# Values estimated by a neural network

[ML-r2SCAN meta-GGA] NaZnInF4 (P21/m), neutral missing Zn atom, in the zinc-rich limit: formation enthalpy = 2.74 eV